(01-12)-oriented trigonal YGaGe surface in P3m1 | ML-PBEsol | E_vac − EF 4.09 eV
amorphous Si76Co17Ge7 oxynitride with 20% N | ML-r²SCAN+rVV10 (remark: a learned potential made the glass) | Young modulus 92 GPa